# A fitted model's guesses for known or invented materials

We ran ML-r2SCAN on ordered CuBTe0.25Se1.75 (P1) and found that its formation energy is -0.14 eV atom⁻¹.
We ran ML-r2SCAN+rVV10 on Mg2SiGeTe2O10 (Pm) and found that its formation energy is -2.12 eV atom⁻¹.
We ran ML-r2SCAN on BaCoNb3 (Cmcm) and found that its formation energy is 0.20 eV atom⁻¹.
We ran ML-r2SCAN on MnGd6Si2S14 (P1) and found that its formation energy is -1.87 eV atom⁻¹.